Crystal, Theory, Remark, n-type barrier height [eV]
ScNi on 3C-SiC(110), ML-r2SCAN with HSE06 band edges, this method failed a lab check, 0.5
VN on GaN(0001), ML-r2SCAN with HSE06 band edges, this method failed a lab check, 1.0
Ti3Pd5 on ZnO(000-1), ML-r2SCAN with HSE06 band edges, this method failed a lab check, 0.2
Be2Fe on H-terminated diamond(111), ML-r2SCAN with HSE06 band edges, this method failed a lab check, 4.8
Co2Si on β-Ga2O3(100), ML-r2SCAN with HSE06 band edges, this method failed a lab check, 0.3
Ni3B on GaN(0001), ML-r2SCAN with HSE06 band edges, this method failed a lab check, 1.3
Hf2Au on F-terminated diamond(110), ML-r2SCAN with HSE06 band edges, this method failed a lab check, 0.8
K on SiGe(110), ML-r2SCAN with HSE06 band edges, this method failed a lab check, 0.8
Ta3B4 on 4H-SiC(0001), ML-r2SCAN with HSE06 band edges, this method failed a lab check, 1.0
Pd on Si(111), ML-r2SCAN with HSE06 band edges, this method failed a lab check, 0.6
ZrH on β-Ga2O3(-201), ML-r2SCAN with HSE06 band edges, this method failed a lab check, -0.2
LaZn4 on Si(001), ML-r2SCAN with HSE06 band edges, this method failed a lab check, 0.3